Approximate values from a learned model for materials that may not exist (not first-principles results):

Crystal, Space group, Case, Method, Remark, Result
amorphous Ge35Te54Se11, -, -, ML-r2SCAN with HSE06's shift, a learned potential made the glass; this method failed a lab check, predicted Tauc gap 0.55 eV
Co7(HAsO4)4(AsO4)2, P-1, -, ML-r2SCAN+U, -, hole effective mass 15.8 m_e
M-LiTa3O8, -, "H interstitial (H_i), in the growth that favours it most", ML-r2SCAN with HSE06 band edges, further charges may be stable, formation energy for E_F in the middle of the band gap -0.31 eV
CsY6ScCu2Te12, P42/nnm, -, "ML-r2SCAN+rVV10, quasi-harmonic to first order", -, average linear CTE at room temperature (r2SCAN) 14.0 ppm/K
Ta2B on GaN(000-1), -, -, ML-r2SCAN with HSE06 band edges, this method failed a lab check, n-type Schottky barrier height 0.46 eV
Sn-terminated SrSnO3 (010) (orthorhombic perovskite type)–Ir (111) interface, -, -, ML-r2SCAN+rVV10, this method failed a lab check, separation work 2.06 J/m²
glassy Te37S35Ta28, -, -, ML-r2SCAN with HSE06's shift, a learned potential made the glass; this method failed a lab check, predicted Tauc gap 1.41 eV
RhSi on top of BAs (110), -, -, ML-r2SCAN, -, interface energy 1.56 J/m²
P4/nmm PbClF(001) on I4/mmm Pr2O2Te(101), -, -, ML-r2SCAN+rVV10 with HSE06 band edges, 4f levels left out, valence band discontinuity ΔE_v (positive if higher in PbClF) -4.27 eV
(101)-oriented Ce5Pt2Sb surface, "I4/mcm, no. 140", -, ML-r2SCAN, -, specific surface energy 0.93 J/m²
Sm3PdSb5, P63/mcm, "Sm and Pd on each other's sites, charge: 0", ML-r2SCAN+rVV10, -, energy required to interchange two atoms on nearby lattice sites 2.94 eV
(110)-oriented Sr3Zr2Se7 surface, "I4/mmm, no. 139", from the bulk band edges, ML-HSE06, -, VBM depth below vacuum 5.69 eV
"ZnGeO3 (0001) (R-3) grown on LaGaO3 (001) (Pnma), lattice match 2", -, -, ML-r2SCAN+rVV10, this method failed a lab check, ideal work of separation (W_sep) 1.21 J/m²
LaCaSi2, "Cmcm, no. 63", -, ML-r2SCAN, -, compression modulus 61 GPa
Ta4Co5As5, "I-4, no. 82", Te replacing As (Te_As), ML-r2SCAN with HSE06 band edges, further charges may be stable, (+/0) donor level above the valence band 1.86 eV
NbNiTe2 in bilayer form, -, -, ML-r2SCAN+rVV10, this method failed a lab check, work of adhesion (W_ad) 0.374 J/m²